Estimated by a model fitted to DFT

Fm-3m Rh(111) on R32 Ni3Se2(01-12)
functional: ML-r2SCAN+rVV10
ideal work of separation: 2.17 J m-2

MgTiO3 (0001) (R-3) covered by Ge2Sb2Te5 (0001) (P-3m1)
functional: ML-r2SCAN+rVV10
ideal work of separation: 0.37 J m-2

Nb (110)/TaN-terminated ε-TaN-type TaN (11−21)
functional: ML-r2SCAN+rVV10
remark: this method has passed no lab check, and failed one on pairs that react
ideal work of separation: 3.94 J m-2

Sr2ZnN2 (001) (I4/mmm) covered by Si (111) (Fd-3m)
functional: ML-r2SCAN+rVV10
ideal work of separation: 0.96 J m-2

LaNbO4 (110) (C2/c) covered by Sn (110) (I41/amd)
functional: ML-r2SCAN+rVV10
remark: this method failed a lab check: work of separation
ideal work of separation: 0.55 J m-2

P63/mmc Mg(0001) on Pnma IrSi(101)
functional: ML-r2SCAN+rVV10
ideal work of separation: 2.45 J m-2

Li2CeP2 (0001) (P-3m1) covered by Al2O3 (0001) (R-3c)
functional: ML-r2SCAN+rVV10
ideal work of separation: 1.53 J m-2

LiF (100) (Fm-3m) covered by BaF2 (110) (Fm-3m)
functional: ML-r2SCAN+rVV10
ideal work of separation: 0.37 J m-2